Li8SnO6 in R-3
functional: ML-r2SCAN meta-GGA
highest zone-centre LO frequency: 751 cm^-1

CaNi5B2 in Immm
functional: ML-r2SCAN meta-GGA
root-mean-square Fermi velocity: 4.57 ×10⁵ m/s